Crystal; Method; Remark; Work of separation [J/m²]
Re(0001) coating on LaOBr(001); ML-r²SCAN+rVV10; this method failed a lab check; 0.52